compound	space group	system	method	remark	result
trigonal ordered MgTe₀.₅Se₀.₅	P3m1	F replacing Se, in the growth regime where the defect forms most readily	ML-r2SCAN+rVV10 with HSE06 band edges	further charges may be stable	charge-state 0 formation energy (E_F at the VB maximum) 2.03 eV
rhombohedral Sn₃P₂Te₂S₄	R3̄m	-	ML-r2SCAN+rVV10	-	average sound velocity 2.44 km/s